MgNi3Te8 (10-11) surface [R-3] / ML-r2SCAN meta-GGA / electron work function: 4.86 eV
In3CuMg2 (01-15) surface [R-3m] / ML-r2SCAN meta-GGA / electron work function: 3.95 eV